Calculated results with some random noise added

* monoclinic HfO2 (P21/c), Ba on Hf's site next to Zr on Hf's site: approximate HSE (remark: the host may rearrange around Ba_Hf–Zr_Hf(0); the host may rearrange around Ba_Hf(0)) association energy (energy cost of separating the pair) for neutral defects 0 eV
* α-Al2O3 (R-3c), Ga–Y defect pair (Ga(Al)–Y(Al)): approximate HSE association energy (energy cost of separating the pair) for neutral defects -0.55 eV